Surrogate-model predictions

formula; functional; remark; ideal work of separation [J/m²]
orthorhombic Nb2B3(010) covered by tetragonal NbTe4(110); surrogate r²SCAN+rVV10; -; 2.44
tetragonal LuPO4(110) covered by tetragonal Pa(101); surrogate r²SCAN+rVV10; this method failed a lab check: work of separation; 1.52